Machine-learning estimates, not calculations

estimated r2SCAN+rVV10 gives Pm-3n Mo3Si(110) on Pmc21 AlGaN2(100) [wurtzite (11-20)] (remark: this method failed a lab check: work of separation) a work of separation per unit area of 3.25 J m-2.
estimated r2SCAN+rVV10 gives NiSi(001) on top of KErS2(10-14) (remark: this method failed a lab check: work of separation) a work of separation per unit area of 1 J m-2.
estimated r2SCAN+rVV10 gives Ir(111) deposited on anatase-type TiO2(001) (remark: this method failed a lab check: a work of adhesion's change between two substrates) an interface separation energy of 1.34 J m-2.
estimated r2SCAN+rVV10 predicts that RhTe(10-11) on top of Ca2Si(001) (remark: this method failed a lab check: work of separation) has a work of separation per unit area of 1.82 J m-2.
estimated r2SCAN+rVV10 gives Fe(100) on top of HfH2(101) a work of separation per unit area of 3.73 J m-2.
estimated r2SCAN+rVV10 predicts that Ca2Ge(100) on top of Na2PtO2(001) has a work of separation per unit area of 1.34 J m-2.
estimated r2SCAN+rVV10 gives LiPb(10-11) on top of WC(11-20) a work of separation per unit area of 2.34 J m-2.
estimated r2SCAN+rVV10 gives SrSn(010) on top of FeNi3(111) a work of separation per unit area of 1.8 J m-2.
estimated r2SCAN+rVV10 predicts that I4/m Nb5Se4(100) on I4/m Ti4O5(101) has a work of separation per unit area of 1.53 J m-2.
estimated r2SCAN+rVV10 predicts that body-centered cubic W(100) on top of ScN(100) (remark: this method failed a lab check: work of separation) has a work of separation per unit area of 5.06 J m-2.
estimated r2SCAN+rVV10 gives Pnma ZrPtGe(100) on Fm-3m CdF2(110) (remark: this method failed a lab check: work of separation) a work of separation per unit area of 2.94 J m-2.
estimated r2SCAN+rVV10 gives Ni(001) deposited on CaCO3(10−14) (remark: this method failed a lab check: a work of adhesion's change between two substrates) an interface separation energy of 0.93 J m-2.
estimated r2SCAN+rVV10 gives Sr2Nb5O9(001) on top of CoGa(110) a work of separation per unit area of 1.69 J m-2.
estimated r2SCAN+rVV10 gives Sc(0001) on V2C(111) (ζ-Fe2N structure) (remark: this method has passed no lab check, and failed one on pairs that react) an interface separation energy of 3.6 J m-2.
estimated r2SCAN+rVV10 gives cubic CuI(110) on top of YAlO3(001) a work of separation per unit area of 0.59 J m-2.
estimated r2SCAN+rVV10 gives P-3m1 PtS2(0001) on F-43m GaN(111)A a work of separation per unit area of 1.53 J m-2.
estimated r2SCAN+rVV10 predicts that NiSi2(110) on top of ZrW2(110) has a work of separation per unit area of 4.26 J m-2.
estimated r2SCAN+rVV10 gives LaPb3(111) on top of LuVO4(100) (remark: this method failed a lab check: work of separation) a work of separation per unit area of 0.93 J m-2.
estimated r2SCAN+rVV10 predicts that Mo3Ga(111) on top of A15 W(111) has a work of separation per unit area of 6.33 J m-2.
estimated r2SCAN+rVV10 gives Pm-3m FeRh(110) on Pnma BeAl2O4(010) (remark: this method failed a lab check: work of separation) a work of separation per unit area of 1.47 J m-2.
estimated r2SCAN+rVV10 gives Co2B(101) on top of BaTi2O5(10-1) (remark: this method failed a lab check: work of separation) a work of separation per unit area of 1.36 J m-2.
estimated r2SCAN+rVV10 predicts that I41/amd Mo2N(101) on P-3m1 SrMg2As2(10-11) (remark: this method failed a lab check: work of separation) has a work of separation per unit area of 1.95 J m-2.
estimated r2SCAN+rVV10 gives Au2O3(100) on top of hexagonal GaN(0001)B a work of separation per unit area of 3.47 J m-2.
estimated r2SCAN+rVV10 gives Au(111) deposited on N-terminated Ta2N(0001) (remark: this method has passed no lab check, and failed one on pairs that react) an interface separation energy of 1.33 J m-2.